Estimates for ideal, clean interfaces

crystal & method & remark & work of separation [J/m^2] \\
\hline
tetragonal HfH$_{2}$ (101) deposited on hexagonal AlB$_{2}$ (10-11) & ML-estimated r2SCAN+rVV10 & - & 2.9 \\
Cr(110) on S-ended Ti2SC(0001) (211 MAX structure) & ML-estimated r2SCAN+rVV10 & this method has passed no lab check, and failed one on pairs that react & 2.8 \\
hexagonal ZrNi$_{3}$ (0001) deposited on cubic CeO$_{2}$ (111) & ML-estimated r2SCAN+rVV10 & this method failed a lab check: work of separation & 2 \\
CaWO$_{4}$ (001) (scheelite type)/Ag (111) interface & ML-estimated r2SCAN+rVV10 & this method failed a lab check: a work of adhesion's change between two substrates & 0.5 \\
trigonal Ag$_{2}$F (10-10) deposited on orthorhombic CuTe (001) & ML-estimated r2SCAN+rVV10 & - & 0.7 \\
Fm-3m NbC(100) on Fd-3m LiGa(111) & ML-estimated r2SCAN+rVV10 & - & 1.2 \\
cubic ScPd$_{3}$ (100) deposited on tetragonal CuInSe$_{2}$ (101) & ML-estimated r2SCAN+rVV10 & this method failed a lab check: work of separation & 2.1 \\
Li-terminated LiAlO$_{2}$ (101) (γ-LiAlO2 type)/Na (110) interface & ML-estimated r2SCAN+rVV10 & this method failed a lab check: a work of adhesion's change between two substrates & 0.4 \\